Estimates from a network trained on simulations for real and hypothetical materials (not first-principles results).

When an AlGaN₂(010) (Pmc2₁) [wurtzite (10-10)]/SrMg₂Bi₂(10-11) (P-3m1) junction is calculated with ML-r2SCAN+rVV10 (remark: this method failed a lab check), the work of separation (WoS) is 1.1 J m-2.
When the junction between Al₀.₁₈₇₅Ga₀.₈₁₂₅As₀.₈₇₅P₀.₁₂₅ and AlAs₁₋ₓSbₓ (x = 0.5), pseudomorphic on In₀.₆₂₅Ga₀.₃₇₅P(001) is calculated with ML-HSE06+SOC (remark: this method failed a lab check), the conduction band lineup (AlAs₀.₅Sb₀.₅ measured from Al₀.₁₈₇₅Ga₀.₈₁₂₅As₀.₈₇₅P₀.₁₂₅) is 0.0 eV.
We ran ML-r2SCAN with HSE06 band edges on B_O in HgCdO₂ in R-3m (remark: further charges may be stable) and found that its ε(+/0) − Ev is 1.5 eV.
When La₄Zn₅In₅Ga₂ in P6₃mc is calculated with ML-r2SCAN meta-GGA, the bare plasma frequency ωpl is 2.1 eV.
We ran ML-r2SCAN+rVV10 on 34.8Ga₂O₃·48.5SnO₂·16.7In₂O₃ glass (remark: a learned potential made the glass) and found that its mass density ρm is 6.2 g/cm^3.
When La3Bi2Se6 in C2/m is calculated with ML-r2SCAN+rVV10, the shear modulus μ is 17 GPa.
We ran ML-r2SCAN+rVV10 on the CsKNaAlH₂F₄(1 0 1) surface in I-4m2 and found that its surface energy σ is 0.5 J m-2.
When Hf₂AlGePt₂ in P-3m1 is calculated with ML-r2SCAN meta-GGA, the shear modulus μ is 51 GPa.
We ran ML-HSE06 hybrid DFT on Li2SnSe3·7H2O in P-1 and found that its predicted bandgap is 2.9 eV.
When CsRbLaYS4 in P-6m2 is calculated with ML-r2SCAN+rVV10, the electron effective mass m* is 0.6 mₑ.
We ran ML-r2SCAN meta-GGA on a dilute Pd solute in Rh in Fm-3m and found that its heat of solution with respect to the pure elemental solute is 0.3 eV.
We ran ML-r2SCAN+rVV10 on NbVO₄F₂ in P3 and found that its bulk modulus B0 is 39 GPa.